BiMnSbO₆ in P3̄1c, No. 163, for T = 300 K | ML-r2SCAN+U | lattice thermal conductivity along the c axis 4.7 W/(m K)
La₆Au₂NBa in P2₁/c, No. 14 | ML-r2SCAN+rVV10 | lowest free-carrier plasma energy 1.38 eV
DyOs₂Si₂ in I4/mmm, No. 139 | ML-r²SCAN (remark: 4f moments left out) | abs((N_↑ − N_↓)/(N_↑ + N_↓)) at EF 4.8 %
Ti₂SiMoPt₄ in R3̄m, No. 166 | ML-r²SCAN | fraction of daylight transmitted by a 10-nm-thick film 16.3 %
IrGe₃ in Cmce, No. 64 | ML-r²SCAN | net spin moment 0.000 μB/atom
Ag₂Al₂SeS₃ in C2, No. 5 | ML-r²SCAN | largest shear piezoelectric strain coefficient 14.4 pC/N
cubic Rb₂KFeF₆ | ML-r2SCAN+U | F_vib(1000 K) -391 meV/atom
BaCu₂Ga₅ in Immm, No. 71 | ML-r²SCAN | ρ0λ along the best axis 13.2 ×10⁻¹⁶ Ω m²